Approximate values from a learned model for real and hypothetical materials (not first-principles results).

| crystal | symmetry | case | method | ionisation energy [eV] |
|---|---|---|---|---|
| (10-11) KYS2 surface | R-3m | from the bulk band edges | ML-r2SCAN+rVV10 | 4.76 |